Values estimated by a neural network

In3AlP4 (I-42m), P on Al's site | ML-r2SCAN with HSE06 band edges (remark: further charges may be stable) | transition level above valence band (0/-1): 1.9 eV